Estimated by a model fitted to DFT

- Fd-3m LaPt2(110) on Pm-3m ThTe(110): estimated r2SCAN+rVV10 ideal work of separation (W_sep) 2.72 J/m^2
- I41/amd ZrSiO4(100) on Fm-3m PbS(110): estimated r2SCAN+rVV10 ideal work of separation (W_sep) 0.87 J/m^2